Surrogate-model predictions

film of NiSi(001) on polar orthorhombic ZrO2(100); ML-predicted r2SCAN+rVV10 (remark: this method failed a lab check: work of separation); work of separation 1.64 J/m2
Al3Sc(111) on Ti-ended PbTiO3(100) (tetragonal perovskite structure); ML-predicted r2SCAN+rVV10 (remark: this method failed a lab check: a work of adhesion's change between two substrates); work of separation 1.51 J/m2
film of HoRh(110) on FePt(101); ML-predicted r2SCAN+rVV10; work of separation 3.33 J/m2
film of PrPt2(110) on Mg(0001); ML-predicted r2SCAN+rVV10; work of separation 2.5 J/m2
film of BaSiO3(001) on WSe2(0001); ML-predicted r2SCAN+rVV10; work of separation 0.33 J/m2
film of IrSi(011) on ScB2(11-20); ML-predicted r2SCAN+rVV10; work of separation 4.78 J/m2
film of RuB2(001) on TmIn3(110); ML-predicted r2SCAN+rVV10; work of separation 3.31 J/m2
film of Pt6Si5(001) on Tl(10-11); ML-predicted r2SCAN+rVV10; work of separation 1.87 J/m2
film of HfMo2(100) on NaCl(100); ML-predicted r2SCAN+rVV10 (remark: this method failed a lab check: work of separation); work of separation 0.85 J/m2
film of monoclinic Ga2O3(100) on Ba2PbO4(001); ML-predicted r2SCAN+rVV10; work of separation 0.84 J/m2
film of WC(11-20) on ZrNi3(10-11); ML-predicted r2SCAN+rVV10; work of separation 4.69 J/m2
film of InP(110) on Sr2Ta2O7(010); ML-predicted r2SCAN+rVV10; work of separation 0.8 J/m2
film of In4Se3(010) on BaPbO3(001); ML-predicted r2SCAN+rVV10; work of separation 0.8 J/m2
Mg(0001) on a rock salt-structured NaCl(001) substrate; ML-predicted r2SCAN+rVV10 (remark: this method failed a lab check: a work of adhesion's change between two substrates); work of separation 0.2 J/m2
film of body-centered cubic W(110) on Sr2Sn(001); ML-predicted r2SCAN+rVV10 (remark: this method failed a lab check: work of separation); work of separation 1.95 J/m2
film of Mo3Te4(10-11) on cubic C(100); ML-predicted r2SCAN+rVV10 (remark: this method failed a lab check: work of separation); work of separation 1.17 J/m2